TaSn2 on Ge(110)
functional: ML-DFT (r2SCAN)
interface energy E_int: 0.84 J/m^2

Mo2Te4O11Cl2 (No. 2)
functional: ML-DFT (r2SCAN)
hole effective mass: 6.0 m_0

SrCa5O6 (No. 12)
functional: ML-DFT (r2SCAN)
bulk modulus B_0: 111 GPa

Ni2In3 on ZnTe(001)
functional: ML-r²SCAN with HSE06 band edges
remark: this method failed a lab check
E_c − E_F at the interface: 1.18 eV

Ga4GeO7 (No. 31), (100) face, from the bulk band edges
functional: ML-r²SCAN+U
E_vac − E_VBM: 6.91 eV

Cr5As3Ru2Cl6O29 (No. 2)
functional: ML-r²SCAN+U
modulus of rigidity: 39.7 GPa

Mo, isolated Ga solute atom
functional: ML-DFT (r2SCAN)
solution energy relative to the elemental solute: -0.22 eV

W10Mo6Co5Mn3 (No. 12), (31-1) face
functional: ML-DFT (r2SCAN)
vacuum work function: 4.57 eV

ZnCdTe (31.25% Zn)/ZnCdTe (50% Zn) heterojunction, strained to Hg0.625Mg0.375Se (110)
functional: ML-HSE06 with spin–orbit coupling
remark: this method failed a lab check
conduction band lineup (Zn0.5Cd0.5Te measured from Zn0.3125Cd0.6875Te): 0.14 eV

film of KF(100) on WSe2(0001)
functional: ML-r²SCAN+rVV10 with HSE06 band edges
valence band lineup (KF measured from WSe2): -2.94 eV

Ru3Zr gate electrode on a-SiO2
functional: ML-DFT (r2SCAN)
remark: a learned potential made the glass; this method failed a lab check
effective work function: 4.07 eV

Ni4Nb2Zr2B7 (No. 123)
functional: ML-r²SCAN, quasi-harmonic to first order
average linear CTE at 300 K (r2SCAN): 6.8 10⁻⁶/K

Ag, isolated Ge solute atom
functional: ML-DFT (r2SCAN)
solution energy relative to the elemental solute: 0.46 eV

W2NiCa2IO8 (No. 1)
functional: ML-r²SCAN+U
predicted bandgap: 1.20 eV

Cu4Ti3Si3O14 (No. 36), at T = 300 K
functional: ML-r²SCAN+U
isotope-pure lattice thermal conductivity (LTC): 1.72 W/m-K

RhNi3Ge4 (No. 11)
functional: ML-DFT (r2SCAN)
bulk modulus B_0: 156 GPa